Machine-learning estimates, not calculations

ML-estimated r2SCAN gives S hopping via vacancies in Ru (P63/mmc) (hcp, on Ru's site, paired with a vacancy of Ru) a migration barrier of 1.75 eV. ML-predicted HSE06 predicts that a gallium atom occupying a zirconium site paired with lithium on the zirconium site in monoclinic ZrO2 has a binding energy (positive if they attract) (Ga_Zr(-1) + Li_Zr(-1) → Ga_Zr–Li_Zr(-2)) of 0.67 eV. surrogate HSE06 predicts that C at a site normally held by O and the Ag_Al substitutional defect on neighbouring sites in α-Al2O3 (remark: shallow levels aren't counted) has a E(+1/0) − E_VBM of 2.92 eV. ML-predicted r²SCAN predicts that vanadium interstitial migration in zinc telluride (ZnTe) (q = +3) has a migration barrier of 1.24 eV.